These calculated values have been blurred a little, so none is exact.

Here the conduction band offset Ec(ZnSe0.6875Te0.3125) − Ec(Ge) for the Ge–ZnTe0.3125Se0.6875 heterointerface, pseudomorphic on Ge(110) (remark: this method failed a lab check: barrier for electrons) is given by approximate HSE06 + spin-orbit coupling as about 0.18 eV.
In the approximate DFT-HSE06 description of Sc substituting for Al, Ga or In at the In0.5Al0.5As/In0.5Ga0.5As(001) interface (1.44×10¹⁴ per cm²), the shift of the VBO and CBO (In0.5Al0.5As − In0.5Ga0.5As) is 0.05 eV.
In approximate r²SCAN+rVV10 with HSE06 band edges, the conduction band offset Ec(SrFI) − Ec(InSe) associated with SrFI on InSe is 2.5 eV.
The approximate DFT-r2SCAN data give the single-vacancy formation energy for vacancy-assisted diffusion of substitutional vanadium on niobium sites in bcc Nb (Im-3m) as about 2.91 eV.
